Properties predicted by machine learning for possibly hypothetical materials

Crystal, Space group, Case, Theory, Result
NaNi33Zn24Ga3Ge3, Cmm2, (001) surface, ML-RPBE, Ead of N using RPBE 0.28 eV
monolayer SnS on Nb(110), -, -, ML-r2SCAN+rVV10, unrelaxed work of separation W_sep 4.46 J/m²
YMg4Sc2Ni6B2C3, I4/mmm, -, ML-r²SCAN, estimated band gap 0.00 eV
iron(110)–baddeleyite-type zirconia(−111) interface, -, -, ML-r2SCAN+rVV10 with HSE06 band edges, Schottky barrier height for electrons 1.45 eV